formula & space group & system & theory & remark & result \\
\hline
Rb2O & Fm-3m & C on O's site & ML-r²SCAN+rVV10 with HSE06 band edges & further charges may be stable & ε(0/−1) − Ev 2.80 eV \\
VTe₂/monolayer SnO & - & - & ML-r²SCAN+rVV10 with HSE06 band edges & this method failed a lab check & n-SBH 2.52 eV \\
Hg₂In₂O₅ & Cmme & - & ML-r²SCAN+rVV10 & without LO-TO splitting & top zone-centre optical mode 663 cm^-1 \\
NiAl(110)/monolayer TiS₃ & - & - & ML-r²SCAN+rVV10 with HSE06 band edges & this method failed a lab check & n-SBH 0.12 eV \\
La₃₅LuMo₆O₇₂ & P1 & - & ML-r2SCAN & without LO-TO splitting & top zone-centre optical mode 761 cm^-1 \\
ZnIn₂S₄ (100) & Fd3̄m & - & ML-r²SCAN+rVV10 & - & surface energy σ 0.64 J m⁻² \\
Y2CoFeO6 & R-3 & (10-11) surface & ML-r²SCAN+U & - & E_vac − E_VBM 5.01 eV \\
Ta₃Hf electrode on a-ZrO₂, interfacial oxygen 4.5 nm⁻² & - & - & ML-r2SCAN & a learned potential made the glass; this method failed a lab check & effective work function 3.77 eV \\
Na₂MgTi₂N₄ & P4₁2₁2 & - & ML-HSE06 & - & estimated Eg 2.89 eV \\
La₅Pd₂Sb & I4/mcm & - & ML-r2SCAN & - & formation enthalpy -0.80 eV per atom \\
BaIr₂(PO₄)₂ & C2 & - & ML-r²SCAN+U & - & effective mass of electrons 1.73 m_0 \\
interface of In₀.₄₃₇₅Ga₀.₅₆₂₅As with Cd₀.₁₂₅Mg₀.₈₇₅S on In₀.₂₅Al₀.₇₅As(001) & - & - & ML-HSE06 with spin–orbit coupling & this method failed a lab check & Ec(Cd₀.₁₂₅Mg₀.₈₇₅S) - Ec(In₀.₄₃₇₅Ga₀.₅₆₂₅As) 0.86 eV \\
interface of MgS₀.₁₂₅Se₀.₀₆₂₅Te₀.₈₁₂₅ with CdTe on CdTe(001) & - & - & ML-HSE06 with spin–orbit coupling & this method failed a lab check & Ev(MgS₀.₁₂₅Se₀.₀₆₂₅Te₀.₈₁₂₅) - Ev(CdTe) -0.61 eV \\
Mg2GaPN4 & Pmn21 & Mg on Ga's site & ML-r²SCAN with HSE06 band edges & further charges may be stable & ε(0/−1) − Ev 0.83 eV \\
DyMgCu4Bi2As2 & R3m & (0001) surface & an ML model of the study of adsorption in HSE06+D4 (starting from r²SCAN+rVV10's structures) & - & E_ads of CO (HSE06+D4) -0.76 eV \\
RhGe (001) & Pmma & - & ML-r2SCAN & - & E_vac − EF 4.56 eV \\
RuAg & R3̄m & - & ML-r2SCAN & - & K0 171 GPa \\
interface of SrHf₀.₅Ti₀.₅O₃ with NaSbO₃ on BaSnO₃(001) & - & - & an ML model of a dielectric-dependent hybrid with spin–orbit coupling & this method failed a lab check & Ev(SrHf₀.₅Ti₀.₅O₃) - Ev(NaSbO₃) 0.24 eV \\
41.8Bi₂O₃–39.7SiO₂–18.4TiO₂ glass (mol%) & - & - & ML-r²SCAN with HSE06's shift & a learned potential made the glass; this method failed a lab check & estimated Tauc band gap 3.78 eV \\
TiSi2-type RuAl₂(001)/cubic GaN(100) interface, coincidence cell 2 & - & - & ML-r²SCAN+rVV10 & this method failed a lab check & work of separation (WoS) 3.82 J m⁻² \\
Mg₃₁HgSe₃₁ & P4mm & neutral Se monovacancy (V(Se)), Se-rich limit & ML-r²SCAN+rVV10 & - & E_f 3.11 eV \\
Cs₂CF₄ & I4/mmm & - & ML-r²SCAN+U & - & formation enthalpy -2.39 eV per atom \\
cubic NaBr(100)/monoclinic BiVO₄(110) & - & - & ML-r²SCAN+rVV10 with HSE06 band edges & - & Ev(NaBr) - Ev(BiVO₄) 0.13 eV \\
Ca₅B₃C₂ & Pc & - & ML-r2SCAN & - & formation enthalpy -0.24 eV per atom \\
Hf₂TaC & C222₁ & - & ML-r2SCAN & - & unscreened plasma frequency 2.89 eV \\
Pnma LaGaO3(001) on P63/mmc WSe2(0001) & - & - & ML-r²SCAN+rVV10 with HSE06 band edges & - & Ev(LaGaO₃) - Ev(WSe₂) -2.18 eV \\
LuScMnIrPt₂ & R3m & - & ML-r2SCAN & - & formation enthalpy -1.00 eV per atom \\
FeTi₂₃O₄₈ & Cm & - & ML-r²SCAN+U & - & shear elastic modulus 68 GPa \\
F-43m BP(111)B on Fm-3m HfO2(110) & - & - & ML-r²SCAN+rVV10 & this method failed a lab check & work of separation (WoS) 1.99 J m⁻² \\
orthorhombic Zr₃AlN(001)/cubic SiC₂N₄(100) interface & - & - & ML-r²SCAN+rVV10 & this method failed a lab check & work of separation (WoS) 2.24 J m⁻² \\
ZnIn₃S₄ & R3̄m & - & ML-r2SCAN & - & estimated Eg 1.06 eV \\
AgCdInSe3 & Amm2 & temperature: 300 & ML-r²SCAN+rVV10 & - & lattice contribution to the thermal conductivity at 300 K (directional average, single isotope per element, r2SCAN + BTE) 0.84 W/(m·K) \\